Surrogate-model predictions

Task: estimate the ML-estimated r²SCAN result for Bi_i migration in orthorhombic hafnium oxide (space group Pca2_1) (polar orthorhombic, +5 charge state).
Answer: migration barrier 2.45 eV

Task: estimate the estimated HSE06 result for a vacancy of Y next to interstitial K in cubic Y2O3 (space group Ia-3) (remark: shallow levels aren't counted).
Answer: (+1/-2) CTL above the VBM 1.5 eV

Task: estimate the surrogate HSE06 result for Ta on the Ga site next to Hf on the Ga site (Ta_Ga–Hf_Ga) in wurtzite gallium nitride (remark: shallow levels aren't counted).
Answer: (+3/+2) CTL above the VBM 1.95 eV

Task: estimate the ML-HSE06 result for Cr at an interstitial site next to Co at an interstitial site (Cr_i–Co_i) in c-silicon.
Answer: pair binding energy (Co_i (q = 0) + Cr_i (q = +1) → (Co_i-Cr_i) (q = +1), positive if bound) 0.58 eV